Predictions of a model fitted to DFT for possibly hypothetical materials:

Q: What does ML-r2SCAN meta-GGA give for TiSi on BP(001)?
A: The interface energy is 1.31 J/m².

Q: What does ML-r2SCAN meta-GGA give for the ScNi2Ga–3C-SiC(001) interface?
A: The interface energy is 1.27 J/m².

Q: What does ML-r2SCAN meta-GGA give for the W–In2AsP(001) interface?
A: The interface energy is 1.49 J/m².

Q: What does ML-r2SCAN meta-GGA give for the MoRh3–GaN(000-1) interface?
A: The interface energy is 1.45 J/m².

Q: What does ML-r2SCAN meta-GGA give for the ZrOs–SiGe(110) interface?
A: The interface energy is 0.66 J/m².

Task: estimate the ML-r2SCAN meta-GGA result for the Ta3Sb–GaN(0001) interface.
Answer: interface energy 0.51 J/m²

Q: What does ML-r2SCAN meta-GGA give for the Ti2Ga–GaN(10-10) interface?
A: The interface energy is -0.08 J/m².

Q: What does ML-r2SCAN meta-GGA give for the RhGa–ZnO(10-10) interface?
A: The interface energy is 1.32 J/m².